Machine-learning estimates, not calculations

Compound & Space group & Case & Functional & Result \\
\hline
α-Al$_{2}$O$_{3}$ & - & (Mg$_{Al}$–In$_{Al}$) defect complex & ML-predicted DFT-HSE06 & E$_{bind}$ (energy released on pairing) for In$_{Al}$[0] + Mg$_{Al}$[0] ⇌ (In$_{Al}$-Mg$_{Al}$)[0] 0.16 eV \\
alpha-quartz GeO$_{2}$ & - & (H$_{i}$–Ti$_{Ge}$) defect complex & surrogate DFT-HSE06 & E$_{bind}$ (energy released on pairing) for Ti$_{Ge}$[0] + H$_{i}$[+1] ⇌ (Ti$_{Ge}$-H$_{i}$)[+1] 0.15 eV \\
monoclinic ZrO2 & P21/c & In on Zr's site next to Mg on Zr's site & estimated DFT-HSE06 & E$_{bind}$ (energy released on pairing) for Fermi level at the host's own trapped hole's level 0.6 eV \\
zircon (ZrSiO$_{4}$) & - & (Sc$_{Zr}$–B$_{Si}$) defect complex & estimated DFT-HSE06 & E$_{bind}$ (energy released on pairing) for Fermi level in the middle of the gap -0.33 eV \\
3C-GaP & - & (O$_{P}$–Na$_{Ga}$) defect complex & ML-estimated DFT-HSE06 & E$_{bind}$ (energy released on pairing) for Na$_{Ga}$[-2] + O$_{P}$[0] ⇌ (Na$_{Ga}$-O$_{P}$)[-2] 1.37 eV \\
GaSb-I & - & (Sn$_{Ga}$–Be$_{Ga}$) defect complex & estimated DFT-HSE06 & E$_{bind}$ (energy released on pairing) for Be$_{Ga}$[-1] + Sn$_{Ga}$[+1] ⇌ (Be$_{Ga}$-Sn$_{Ga}$)[0] 0.25 eV \\
alpha-quartz SiO$_{2}$ & - & (Be$_{i}$–Al$_{Si}$) defect complex & ML-DFT-HSE06 & E$_{bind}$ (energy released on pairing) for Al$_{Si}$[-1] + Be$_{i}$[0] ⇌ (Al$_{Si}$-Be$_{i}$)[-1] 0.33 eV \\
4H-SiC & P63mc & Cl on C's site next to Sc on Si's site & ML-estimated DFT-HSE06 & E$_{bind}$ (energy released on pairing) for Cl$_{C}$[+3] + Sc$_{Si}$[-1] ⇌ (Cl$_{C}$-Sc$_{Si}$)[+2] 2.28 eV \\
wurtzite GaN & P63mc & Se on N's site next to Y on Ga's site & ML-DFT-HSE06 & E$_{bind}$ (energy released on pairing) for neutral defects -0.18 eV \\
rhombohedral perovskite AlLaO$_{3}$ & - & (Cu$_{i}$–Be$_{Al}$) defect complex & ML-DFT-HSE06 & E$_{bind}$ (energy released on pairing) for Be$_{Al}$[0] + Cu$_{i}$[+2] ⇌ (Be$_{Al}$-Cu$_{i}$)[+2] 1.14 eV \\
zinc blende Si$_{0.5}$Ge$_{0.5}$ & No. 216 & (O$_{i}$–Co$_{i}$) defect complex, compositionally ordered alloy & ML-estimated DFT-HSE06 & E$_{bind}$ (energy released on pairing) for Fermi level at the conduction band minimum 0.37 eV \\
anatase TiO2 & I41/amd & Ba on Ti's site next to Y on Ti's site & ML-estimated DFT-HSE06 & E$_{bind}$ (energy released on pairing) for neutral defects 0.27 eV \\